At the ML-r²SCAN level, melt-quenched amorphous Ca$_{0.67}$Si$_{0.26}$Mg$_{0.07}$O$_{0.67}$N$_{0.39}$ (remark: a learned potential made the glass) shows a predicted gap with tail states of 2.4 eV.